According to ML-HSE06+D3, F8Mg3O2Tm2 (No. 92) (remark: 4f levels left out) has a predicted electronic band gap of 7.51 eV.

According to ML-DD-r2SCANH with spin-orbit coupling, lithium magnesium nitride (No. 186) has a predicted electronic band gap of 4.12 eV.

According to ML-DD-r2SCANH with spin-orbit coupling, BaMn3S4 (Ama2) has a predicted electronic band gap of 3.16 eV.

According to ML-hybrid DFT (HSE06), ordered Hf0.125Zr0.875Cu2O4 (No. 146) has a predicted electronic band gap of 2.76 eV.

At the ML-hybrid DFT (HSE06) level, the potassium scandium beryllium fluoride K2ScBeF6 (No. 225) shows a predicted electronic band gap of 0.06 eV.

At the ML-hybrid DFT (HSE06) level, Tl3La2PuS6 (C2/m) shows a predicted electronic band gap of 2.50 eV.

At the ML-hybrid DFT (HSE06) level, C12H28B10Si2 (No. 12) shows a predicted electronic band gap of 5.43 eV.

According to ML-hybrid DFT (HSE06), B2O6PdRb (No. 148) has a predicted electronic band gap of 0.08 eV.

According to ML-hybrid DFT (HSE06), CCa3O5 (No. 63) has a predicted electronic band gap of 5.67 eV.

At the ML-hybrid DFT (HSE06) level, Bi4C2Cs3F11O6 (No. 189) shows a predicted electronic band gap of 4.92 eV.

At the ML-hybrid DFT (HSE06) level, RbLaTl2Zn6S12 (P21/m) shows a predicted electronic band gap of 1.31 eV.

At the ML-hybrid DFT (HSE06) level, the rubidium radium oxide Rb2Ra2O3 (No. 147) shows a predicted electronic band gap of 2.14 eV.

At the ML-GW (G0W0@r2SCAN) level, BC4PSi4 (No. 160) shows a predicted electronic band gap of 2.22 eV.

According to ML-hybrid DFT (HSE06), the potassium copper titanium telluride K2Cu2TiTe4 (No. 21) has a predicted electronic band gap of 1.47 eV.

According to ML-hybrid DFT (HSE06), C15H10ClFO2S (No. 2) has a predicted electronic band gap of 3.78 eV.

According to ML-hybrid DFT (HSE06), LuYGa2O6 (Pmn21) has a predicted electronic band gap of 5.70 eV.

At the ML-hybrid DFT (HSE06) level, the barium magnesium bromide Ba6MgBr14 (No. 148) shows a predicted electronic band gap of 5.48 eV.

According to ML-hybrid DFT (HSE06), the potassium lead lanthanum bromide KPbLaBr6 (No. 163) has a predicted electronic band gap of 4.95 eV.

According to ML-hybrid DFT (HSE06), the sodium calcium uranium nitride Na4CaU3N8 (No. 166) has a predicted electronic band gap of 2.54 eV.

According to ML-hybrid DFT (HSE06), Ag3InCl2F6 (C2/m) has a predicted electronic band gap of 0.00 eV.

At the ML-G0W0 with spin-orbit coupling level, Mg2Nb2O7 (Cmcm) shows a predicted electronic band gap of 4.91 eV.

According to ML-hybrid DFT (HSE06), potassium permanganate (No. 14) has a predicted electronic band gap of 3.31 eV.

According to ML-hybrid DFT (HSE06), the manganese cobalt bromide MnCoBr4 (No. 88) has a predicted electronic band gap of 3.73 eV.

According to ML-hybrid DFT (HSE06), Ba2AsI2ClO2 (Ibam) has a predicted electronic band gap of 3.99 eV.